Estimated by a model fitted to DFT

1. palladium(001) bonded to α-MoB-structured molybdenum monoboride (112): estimated r²SCAN+rVV10 (remark: this method has passed no lab check, and failed one on pairs that react) work of separation 4.12 J/m²
2. Fm-3m calcium oxide (100)/Pbcn rhodium(III) sulfide (100) stack: estimated r²SCAN+rVV10 work of separation 0.67 J/m²
3. I4/mcm pentamolybdenum trisilicide (101)/P-6m2 zirconium monotelluride (10-11) stack: estimated r²SCAN+rVV10 work of separation 2.94 J/m²
4. P-6m2 niobium nitride (10-10)/F-43m ThNiSn(100) stack: estimated r²SCAN+rVV10 (remark: this method failed a lab check: work of separation) work of separation 2.32 J/m²
5. cobalt aluminide (110) bonded to orthorhombic perovskite-structured lanthanum gallate (120): estimated r²SCAN+rVV10 (remark: this method failed a lab check: a work of adhesion's change between two substrates) work of separation 1.35 J/m²
6. P4/mbm yttrium tetraboride (100)/I41/amd tin(110) stack: estimated r²SCAN+rVV10 work of separation 2.14 J/m²
7. P63/mmc vanadium aluminum carbide (0001)/Cmcm Ca3VN3(001) stack: estimated r²SCAN+rVV10 (remark: this method failed a lab check: work of separation) work of separation 2.42 J/m²
8. CuAu(101) on Nb2O5(110) (B-type pentoxide structure): estimated r²SCAN+rVV10 (remark: this method failed a lab check: a work of adhesion's change between two substrates) work of separation 0.78 J/m²
9. Pm-3m HoTl(110)/P42/mnm cobalt(II) fluoride (110) stack: estimated r²SCAN+rVV10 (remark: this method failed a lab check: work of separation) work of separation 2.15 J/m²
10. P63/mmc Cr2AlC(0001) on Pnma NiGe(011): estimated r²SCAN+rVV10 work of separation 3.64 J/m²
11. P4/mcc NbTe4(111) on Fm-3m K2Pt(111): estimated r²SCAN+rVV10 (remark: this method failed a lab check: work of separation) work of separation 0.93 J/m²
12. Pm-3n Nb3Sn(110) on R-3 Mo3Te4(01-12): estimated r²SCAN+rVV10 work of separation 2.63 J/m²